CuNi<sub>2</sub>Mg<sub>3</sub>La<sub>3</sub> (space group P-62m), (11-21) slab
functional: ML-r2SCAN meta-GGA
workfunction: 3.1 eV

WCu<sub>3</sub>Se<sub>5</sub> (space group P-62c), (10-10) slab
functional: ML-r2SCAN meta-GGA
workfunction: 5.3 eV

Li<sub>3</sub>AsSe<sub>3</sub> (space group R3c), (01-12) slab
functional: ML-r2SCAN meta-GGA
E<sub>surf</sub>: 0.3 J/m2

Np<sub>2</sub>MoH<sub>4</sub>WO<sub>12</sub> (space group R3m)
functional: ML-r2SCAN meta-GGA
heat of formation: -2.2 eV per atom